# Properties predicted by machine learning for possibly hypothetical materials (not calculations)

## CuPd(110) on Ga-ended Ti2GaC(0001) (211 MAX structure)
ML-r²SCAN+rVV10 results
remark: this method failed a lab check
ideal work of separation (W_sep): 3.59 J/m²

## NiTe3 (P2/m), (20-1) surface
ML-r2SCAN results
WF: 4.74 eV

## KCrSb2Se5S2 (C2)
ML-r²SCAN+rVV10 results
estimated energy band gap: 1.22 eV

## MgInAgAu (P4/mnc)
ML-r2SCAN results
ΔE_f: -0.26 eV atom⁻¹